RbCrGeSe$_2$S$_2$ in R3, rhombohedral / ML-HSE06 / estimated energy gap: 2.1 eV
Cd$_2$SnSiP$_4$ in I$\bar{4}$, tetragonal / ML-DD-r2SCANH with spin-orbit coupling / estimated energy gap: 2.0 eV